compound & space group & method & estimated band gap [eV] \\
\hline
Ag$_{4}$Cr$_{2}$Pd & Cmmm & ML-r2SCAN meta-GGA & 0.0 \\